Estimates, from a fitted model

For each compound: ML-estimated band gap [electronvolts]; ML-estimated formation enthalpy [eV/at.]; ML-estimated polycrystalline Young's modulus [GPa]; ML-estimated bulk modulus K [GPa]
Ga1.2Sb0.8Te0.003: 0.59 -0.16 71 55
Fe4.7Ca0.0022Mg0.2178Si3O12 (Pnma): 2.11 -2.32 160 150
CsPtRbSe2: 1.70 -1.02 31 28
MgP2Sr2 (Cmc21): 1.91 -1.18 73 47
In3NaNb2Te6Zr: 0.43 -0.64 54 40
Br3Rh: 1.50 -0.59 35 24
FeKO8W2: 2.50 -2.12 58 41
AuNaS3Sn: 2.23 -0.60 25 23